Wherever a method is named below, the value is a machine-learned estimate of what it would give, not a calculation or measurement. Some random noise has been added.

For reference, the ML-estimated r2SCAN relaxed work of separation (cost per unit area of detaching the film, with the impurity on the more favourable face) for the Pt(001)/rutile-type RuO2(101) interface with P at an areal density of 10.3 nm^-2 (remark: not checked against measurements) is 1.75 J/m2.
At the ML-estimated r2SCAN level, the relaxed work of separation (cost per unit area of detaching the film, with the impurity on the more favourable face) for Ag(111) bonded to Fe2P-type Pd2Si(11-21) with C at 7.5 atoms per nm² in between (remark: not checked against measurements) is 1.4 J/m².
The ML-estimated r2SCAN number for the relaxed work of separation of Cu(001) bonded to ZrO2-ended cubic perovskite-type BaZrO3(001) with 5.7 Cl atoms per square nanometre in between (remark: not checked against measurements) is 0.2 J/m2.
In this work, the interfacial work of separation (both surfaces relaxed, impurity retained by the one that binds it more strongly) for the Cu(111)-on-CaO(001) (rock salt structure) interface carrying 11.3 atoms/nm² of H (remark: not checked against measurements) at the ML-estimated r2SCAN level is about 0.49 J/m².
The value we adopt for the ML-estimated r2SCAN+rVV10 relaxed adhesion energy (work per area to split the interface, minimized over which surface keeps the impurity) of a layer of Tl(0001) on a substrate of Si2N2O(110) (sinoite structure) with Cl at a dose of 1.3e15 cm^-2 sandwiched between them (remark: this method failed its lab check) is about 0.52 J/m2.
As for the Pb(001)/WSi2(110) (molybdenum disilicide structure) junction incorporating an amount of F equivalent to 1.08 ML (remark: this method has passed no lab check, and failed one on pairs that react), the relaxed separation energy per unit area with ML-estimated r2SCAN+rVV10 comes out at 0.9 J/m².
The work of separation (relaxed, with the impurity staying on whichever surface gives the lower energy) obtained with ML-estimated r2SCAN for Au(111) on BaO-ended BaZrO3(001) (cubic perovskite structure) with C at 0.71 monolayer coverage where the two meet (remark: not checked against measurements) is 0.8 J/m².
Within ML-estimated r2SCAN+rVV10, the relaxed work of separation (impurity left on the energetically preferred surface) for Ag(001)/rutile-type SnO2(110) with 4.7e14 F atoms per square centimetre between film and substrate (remark: this method failed a lab check: a work of adhesion's change between two substrates) comes to 1.9 J/m².
At the ML-estimated r2SCAN level, the impurity-modified work of separation for a film of Au(111) on Sr-ended SrHfO3(101) (orthorhombic perovskite structure) with 5.3 atoms/nm² of F at the interface (remark: not checked against measurements) is about 0.63 J/m2.
Result for Ag(111) on rock salt-type TaN(001) with 8.5 atoms/nm² of Cr between them (remark: this method has passed no lab check, and failed one on pairs that react), ML-estimated r2SCAN+rVV10 level, work of separation after relaxation: 3.61 J/m2.
The interfacial work of separation (both surfaces relaxed, impurity retained by the one that binds it more strongly) obtained with ML-estimated r2SCAN+rVV10 for W(110) on anti-CdI2-type Ta2C(01-11) with 4.6 atoms/nm² of Ti between them (remark: this method has passed no lab check, and failed one on pairs that react) is 3.8 J/m².
